Estimates for ideal, clean interfaces

{"compound": "Nb2C(100)/Sc5Si3(0001) junction", "method": "surrogate r2SCAN+rVV10", "work of separation W_sep [J m-2]": 3.5}
{"compound": "TiSi2(001) [Fddd]/Pt(100) junction", "method": "surrogate r2SCAN+rVV10", "work of separation W_sep [J m-2]": 5.1}
{"compound": "ZrSi2(010)/Hf3AlN(001) junction", "method": "surrogate r2SCAN+rVV10", "work of separation W_sep [J m-2]": 3.5}
{"compound": "P63/mmc Re(10-11) on Pnma ZrGe(001)", "method": "surrogate r2SCAN+rVV10", "work of separation W_sep [J m-2]": 4}
{"compound": "K(110) bonded to ZrO2(001) (baddeleyite structure)", "method": "surrogate r2SCAN+rVV10", "remark": "this method failed a lab check: a work of adhesion's change between two substrates", "work of separation W_sep [J m-2]": 0.7}
{"compound": "Pm-3m LaZn(100) on Fm-3m Au(111)", "method": "surrogate r2SCAN+rVV10", "work of separation W_sep [J m-2]": 2.9}
{"compound": "NbB(010)/VN(100) junction", "method": "surrogate r2SCAN+rVV10", "work of separation W_sep [J m-2]": 3.3}
{"compound": "CoAl(110) bonded to GeO2(100) (rutile structure)", "method": "surrogate r2SCAN+rVV10", "remark": "this method failed a lab check: a work of adhesion's change between two substrates", "work of separation W_sep [J m-2]": 1.6}